Estimated by a model fitted to DFT

compound	method	remark	work of separation W_sep [J m-2]
hexagonal ScB₂(10-11) covered by tetragonal Mo₃B₂(100)	ML-predicted r2SCAN+rVV10	-	3.98
cubic BaZrO₃(100) covered by cubic ZrO₂(111)	ML-predicted r2SCAN+rVV10	-	1.61
Ir(001)/AlN(10−10) (wurtzite type) interface	ML-predicted r2SCAN+rVV10	this method failed its lab check	3.36
cubic LaSn₃(111) covered by cubic LaPb₃(100)	ML-predicted r2SCAN+rVV10	-	1.36
Pt₃Sn(111)/HfSi(210) (FeB type) interface	ML-predicted r2SCAN+rVV10	this method has passed no lab check, and failed one on pairs that react	3.47
Pm-3m TbMg(111) on Pm-3m ThTe(110)	ML-predicted r2SCAN+rVV10	-	1.64
cubic NiAl(110) covered by AlB2-type ThNi₂(10-10)	ML-predicted r2SCAN+rVV10	-	3.83
face-centered cubic Ag(110) covered by cubic ScAl₃(100)	ML-predicted r2SCAN+rVV10	-	2.13
trigonal Co₂AlSi₂(0001) covered by hexagonal CrSb(10-10)	ML-predicted r2SCAN+rVV10	-	2.03
ε-GaSe(0001) covered by orthorhombic PdS₂(001)	ML-predicted r2SCAN+rVV10	-	0.28
hexagonal YB₂(10-11) covered by cubic ZrRu(100)	ML-predicted r2SCAN+rVV10	-	3.88
NiAl(110)/MgTiO₃(0001) (ilmenite type) interface	ML-predicted r2SCAN+rVV10	this method failed a lab check: a work of adhesion's change between two substrates	0.71
orthorhombic SrHfO₃(101) covered by orthorhombic Pb₂OClF(010)	ML-predicted r2SCAN+rVV10	-	0.54
cubic SrPd₂(100) covered by rhombohedral LaCuO₃(01-12)	ML-predicted r2SCAN+rVV10	-	3.62
Cmcm YSi(001) on Cmcm YGe(001)	ML-predicted r2SCAN+rVV10	-	2.69
orthorhombic V₂B₃(111) covered by cubic YH₂(111)	ML-predicted r2SCAN+rVV10	-	2.14
cubic NbO(110) covered by tetragonal CoPt(101)	ML-predicted r2SCAN+rVV10	-	2.02
Tl(0001)/NiGe(210) (MnP type) interface	ML-predicted r2SCAN+rVV10	this method has passed no lab check, and failed one on pairs that react	1.35
hexagonal perovskite Ba₅Nb₄O₁₅(0001) covered by cubic ZrRh₃(111)	ML-predicted r2SCAN+rVV10	this method failed a lab check: work of separation	1.52
Fm-3m Li2S(111) on P-3m1 CaMg2Sb2(0001)	ML-predicted r2SCAN+rVV10	-	0.48
P-6m2 WC(10-11) on R-3m Ca2PI(0001)	ML-predicted r2SCAN+rVV10	this method failed a lab check: work of separation	0.44
cubic SiC₂N₄(110) covered by β-Mn-type Mo₃Al₂C(110)	ML-predicted r2SCAN+rVV10	this method failed a lab check: work of separation	1.09
trigonal Ti₂O(10-10) covered by L12 NbIr₃(111)	ML-predicted r2SCAN+rVV10	-	5.76
cubic TiN(100) covered by tetragonal Mo₃B₂(100)	ML-predicted r2SCAN+rVV10	-	3.58